Q: What does ML-r2SCAN+rVV10 with HSE06 band edges give for Li substituting for Cd in Cd3MgTe4 in I-42m (in the growth environment that most promotes this defect) (remark: further charges may be stable)?
A: The ΔHf (EF = E_VBM + Eg/2) is 0.21 eV.

Task: estimate the ML-r2SCAN+rVV10 with HSE06 band edges result for a Zn antisite on the Sr site in Sb2SrZn2 in C2 (in the growth environment that most promotes this defect) (remark: further charges may be stable).
Answer: ΔHf (EF = E_VBM + Eg/2) 1.06 eV

Task: estimate the ML-r2SCAN with HSE06 band edges result for Hf substituting for vanadium in Cu2RbS4V in Ama2 (in the growth environment that most promotes this defect) (remark: further charges may be stable).
Answer: ΔHf (EF = E_VBM + Eg/2) 1.10 eV

Q: What does ML-r2SCAN+rVV10 with HSE06 band edges give for the S self-interstitial in BeCd6S3Se6Zn2 in Cmc21 (in the growth environment that most promotes this defect) (remark: further charges may be stable)?
A: The ΔHf (EF = E_VBM + Eg/2) is 1.53 eV.

Task: estimate the ML model of the study of a defect (r2SCAN+rVV10, against HSE06's band edges, with one trapped carrier's self-interaction removed) result for S substituting for F in AlBr2ClCs4F4 in P63 (remark: further charges may be stable).
Answer: ΔHf of the defect at EF = E_VBM + Eg/2 in its most favorable growth limit 1.45 eV

Task: estimate the ML-r2SCAN with HSE06 band edges result for S substituting for As in AlAsCdTe in C2221 (in the growth environment that most promotes this defect) (remark: further charges may be stable).
Answer: ΔHf (EF = E_VBM + Eg/2) 0.80 eV

Task: estimate the ML-r2SCAN with HSE06 band edges result for a H interstitial defect in N2W in Fd-3m (in the growth environment that most promotes this defect) (remark: further charges may be stable).
Answer: ΔHf (EF = E_VBM + Eg/2) -0.18 eV

Q: What does ML-r2SCAN with HSE06 band edges give for interstitial O in ScTaO4 in I41/a (in the growth that favours it most) (remark: further charges may be stable)?
A: The ΔHf (EF = E_VBM + Eg/2) is 2.09 eV.